Approximate values: calculated results with some random noise added.

Note on vanadium diffusing interstitially in SnO2 (stannic oxide) (No. 136, rutile, charge state +4, unpaired electrons: 1): 3D migration energy E_m (upper bound) with approximate r2SCAN is about 0.98 eV.
Approximate HSE06 + spin-orbit coupling predicts the CBM of Al0.125Ga0.875Sb relative to AlAs0.25Sb0.75 for an AlAsSb (Sb content 75%)/AlGaSb (Al content 12.5%) heterostructure, strained to AlAs0.25Sb0.75 (001) to be 0.0 eV.
Approximate r2SCAN (Ansatz, on a learned potential's structure, grain ang: 16, mesh ang: 32, relaxed ang: 12) average segregation energy per defect for a (20-23) Ru GB with O solute in interstitial void 3: about -1.27 eV.
The approximate HSE06 prediction for the trap level E_t − E_v (+/0) of a complex of a titanium-on-silicon substitution and a sulfur-on-carbon substitution (TiSi–SC) in 4H-silicon carbide is about 2.98 eV.
At the approximate r2SCAN level, the binding energy between a solute atom and a vacancy (positive if favourable) for diffusion of the Zn_Cu-V_Cu complex in Cu (copper) is 0.15 eV.
The approximate HSE06 + spin-orbit coupling value of the CBM of CdS0.9375Se0.0625 relative to Cd0.125Mg0.875Se for a CdMgSe (Cd content 12.5%)/CdSSe (Se content 6.25%) heterostructure, strained to InP (001) is about -1.06 eV.
Within approximate r2SCAN, the E_m along [0 1 0] for iron diffusing interstitially in InGaZnO4 (IGZO) (No. 10, ordered crystalline, charge state +2, unpaired electrons: 4) comes to about 0.8 eV.
For reference, the approximate HSE06 binding energy E_b (neutral defects, isolated defects minus complex) for a complex of the nitrogen vacancy and an aluminum-on-boron substitution (VN–AlB) in hexagonal boron nitride is about 2.60 eV.
With the approximate r2SCAN functional, the ΔE_m for 3D migration for carbon diffusing interstitially in ZnTe (zinc telluride) (charge state -2) works out to 1.1 eV.
The approximate PBE0 result for the binding energy E_b (Sr_Hf^+ + Ta_Hf^+ → (Sr_Hf–Ta_Hf)^2+, isolated defects minus complex) of a complex of a tantalum-on-hafnium substitution and a strontium-on-hafnium substitution (TaHf–SrHf) in m-hafnia (remark: the host may rearrange around Sr_Hf–Ta_Hf(+2); the host may rearrange around Sr_Hf(+1)) is about -0.83 eV.
